Estimates for ideal, clean interfaces

Crystal & Method & W$_{sep}$ [J m-2] \\
\hline
cubic YNiBi(110)/orthorhombic ZnCl$_{2}$(010) stack & estimated r²SCAN+rVV10 & 1.21 \\